A fitted model's guesses for possibly hypothetical materials

We ran ML-r2SCAN on B3Ni12Ir [P4/mmm] and found that its spin polarisation P(EF) is -49 %.

We ran ML-r2SCAN on intermetallic YbPtAl [#12] and found that its plasmonic FOM (−Re ε/Im ε) at 633 nm is 0.4.